A fitted model's guesses (not first-principles results)

When a-Zn0.35Te0.33Sn0.32O1.65 is calculated with ML-r²SCAN+rVV10 (remark: a learned potential made the glass), the formation energy relative to the pure elements is -1.54 eV atom⁻¹.